* Al0.4375Ga0.5625As0.4375P0.5625/Al0.9375In0.0625As heterojunction (substrate: GaAs(001)): ML-HSE06 + spin-orbit coupling (remark: this method failed a lab check) ΔEc (In0.0625Al0.9375As relative to Al0.4375Ga0.5625As0.4375P0.5625) 0.0 eV